Output of a DFT surrogate for real and hypothetical materials.

compound; symmetry; system; theory; remark; result
GaAsSb (Sb content 50%)/InP on GaAs(001); -; -; ML-HSE06 + spin-orbit coupling; this method failed a lab check; electron barrier from the first layer into the second -0.32 eV
amorphous Te-Ge-Se-Si-Sb (25 at.% Ge, 13 at.% Se, 5 at.% Si and 4 at.% Sb, balance Te); -; -; ML-r2SCAN+D3; a learned potential made the glass; estimated gap without tail states 1.05 eV
YNiGa2; Cmcm; neutral Ga vacancy, Ga-rich; ML-r2SCAN; -; formation energy 2.38 eV
Ca2GeTe3; Cmc2_1; -; an ML model of an optimally tuned hybrid with spin-orbit coupling; -; estimated band gap 1.76 eV
BiTi2S4(0001) slab; R-3m; -; an ML model of the study of adsorption in HSE06+D4 (starting from r2SCAN's structures); -; adsorption energy of H by HSE06+D4 0.22 eV
NaCaFeO2F2; P4/nmm; -; ML-r2SCAN+U; -; electron effective mass 16.6 electron masses
MnCr3Ni3As3Pd3(0001) slab; R-3m; -; ML-r2SCAN; -; surface energy 1.04 J/m²
AgLa3P2S2(001) slab; P-4m2; -; ML-r2SCAN+rVV10; -; surface energy 0.67 J/m²